Estimates for ideal, clean interfaces

ML-predicted r2SCAN+rVV10 gives rhombohedral AlF3 (10-14) on a cubic Ge (110) substrate a work of separation of 0.5 J/m². ML-predicted r2SCAN+rVV10 gives monoclinic TaSe3 (10-1) on a vacancy-ordered double perovskite Cs2ZrCl6 (111) substrate (remark: this method failed a lab check: work of separation) a work of separation of 0.2 J/m². ML-predicted r2SCAN+rVV10 gives a Sc (0001)/HfO2 (100) (polar orthorhombic hafnia structure) stack (remark: this method failed a lab check: a work of adhesion's change between two substrates) a work of separation of 2.44 J/m². ML-predicted r2SCAN+rVV10 predicts that bcc Ta (100) on a rhombohedral GeTe (11-20) substrate (remark: this method failed a lab check: work of separation) has a work of separation of 3.25 J/m². ML-predicted r2SCAN+rVV10 gives tetragonal Ta2Ni (110) on a fcc Au (110) substrate a work of separation of 4.34 J/m². ML-predicted r2SCAN+rVV10 predicts that Ta(110) on NbN(110) (rock salt structure) (remark: this method has passed no lab check, and failed one on pairs that react) has a work of separation of 4.19 J/m². ML-predicted r2SCAN+rVV10 predicts that tetragonal Ti2N (210) on a hexagonal Re (10-10) substrate has a work of separation of 4.99 J/m². ML-predicted r2SCAN+rVV10 predicts that P4/mbm Nb3B2(111) on Pnma PdGe(101) has a work of separation of 3.42 J/m².